# Predictions of a model fitted to DFT for real and hypothetical materials (not first-principles results)

We ran ML-DFT (r2SCAN) on the crystalline Ni3W/Al2O3 interface, with 7 interfacial O atoms per nm² (remark: a learned potential made the glass; this method failed a lab check) and found that its effective workfunction Φ_eff is 5.38 eV.